About these data: all values are estimated by a machine-learned model of the named method and are neither calculated nor measured. Some random noise has been added.

The ML-HSE06 defect-pair binding energy for Pd on the Hf sublattice and Se substituting for O side by side in polar orthorhombic HfO2 (remark: all defects neutral) is 2.6 eV.
For the binding energy of the 1NN complex of Ga on a host lattice site with the Re_Si substitutional defect in Si (remark: all defects neutral), ML-HSE06 yields 0.5 eV.
Turning to an overlayer of In(101) on FeB-type TiSi(001) with C at an areal density of 12.7 nm^-2 at the buried interface (remark: this method has passed no lab check, and failed one on pairs that react), the ML-r2SCAN+rVV10 relaxed interfacial work of separation amounts to about 0.9 J/m2.
Property: interstitial detachment energy (cost of moving the added interstitial far from the cluster, all species neutral); system: the defect in silicon made by adding interstitial Al to the vacancy-centred NV cluster; ML-HSE06 value: 5.4 eV.
What does ML-r2SCAN+rVV10 give for the relaxed separation work of the Ag(111)/W2C(101) (ζ-Fe2N structure) interface with Mn at 1/2 monolayer coverage (remark: this method has passed no lab check, and failed one on pairs that react)? about 2.64 J/m².
For the binding energy (cost of moving the two defects far apart, all species neutral) for the Sr_Ga substitutional defect as a nearest neighbour of C at a site normally held by Ga in GaN (P63mc), the ML-HSE06 value is 3.32 eV.
Entry for a complex of one vacancy and two As and one Bi on adjoining lattice sites in germanium: ML-HSE06 total neutral-cluster binding energy = about 4.7 eV.
With ML-r2SCAN, the separation energy per unit area (after relaxation, impurity kept on the side that minimizes the energy) for an overlayer of Al(111) on MgF2(110) (rutile structure) with 11.4 atoms of O per square nanometre at the buried interface (remark: not checked against measurements) is 0.6 J/m².
For reference, the ML-HSE06 defect-pair binding energy for the Fe_i defect directly beside the vanadium interstitial in La2O3 (remark: all defects neutral) is 2.2 eV.
The ML-HSE06 result for the pairwise binding energy of substitutional Sb on the Ge site as a nearest neighbour of the Ru-on-Si substitution in SiGe (F-43m) (remark: all defects neutral) is 1.6 eV.
For a defect pair in germanium with the Al_i defect next to the Mn_Ge substitutional defect, the ML-HSE06 pairing energy (isolated neutral defects minus neutral pair, positive if bound) is 2.23 eV.
The ML-r2SCAN functional places the relaxed work of separation (impurity left on the energetically preferred surface) for a film of CoAl(110) on rock salt-type TiC(001) with 5.4 atoms/nm² of Cl at the interface (remark: not checked against measurements) at 0.09 J/m².
Note on the N_i defect sitting between the amorphous Nb2O5 film and the Si(001) surface (remark: an idealized interface; a learned potential made the glass): best-site segregation energy (interface minus semiconductor interior) with ML-r2SCAN is -0.8 eV.
We consider one H atom in place of a host O atom paired with B at an interstitial site at nearest-neighbour distance in rutile TiO2, for which the ML-HSE06 defect binding energy (pair and separate parts all uncharged, positive means bound) is about 1.27 eV.
